Rough figures, taken from calculations and perturbed at random

Within approximate r2SCAN, interstitial Sn atoms carrying total charge +4 in 3C-SiC is found to have a migration enthalpy (in all three dimensions) of 4.58 eV.

Al replacing a Si atom paired with an extra, interstitial K atom in alpha-quartz SiO2 (P3221) was studied in approximate HSE06 (remark: the host may rearrange around Al_Si–K_i(-2); some electrons of Al_Si–K_i(-2) may be the host's own; the host may rearrange around K_i(-1)), where its binding energy (positive if they attract) (Al_Si(-1) + K_i(-1) → Al_Si–K_i(-2)) equals -0.16 eV.

Within approximate HSE06, the first-neighbour pair formed by a single In atom replacing Ga and As substituting for N in wurtzite GaN (P63mc) is found to have a charge-neutral pair binding energy of 0.11 eV.

The Nb_Hf-Sc_Hf complex in monoclinic HfO2 was studied in approximate HSE06, where its binding energy (positive if they attract) (Nb_Hf(0) + Sc_Hf(-1) → Nb_Hf–Sc_Hf(-1)) equals 0.45 eV.